ML estimates for real and hypothetical materials (not first-principles results)

With an ML model of the study of a defect (r2SCAN, against HSE06's band edges), we obtain for phosphorus substituting for oxygen in cubic Ag<sub>4</sub>(CrO<sub>4</sub>)Te [#198] (remark: further charges may be stable) a defect's formation energy in mid-gap, under the growth that favours it of 5.96 eV.
With ML-r2SCAN with HSE06 band edges, we obtain for Cu vacancy in LiCuNpS3 [Cmcm] (in the growth that favours it most) (remark: further charges may be stable) a formation energy with Fermi level in mid gap of 0.37 eV.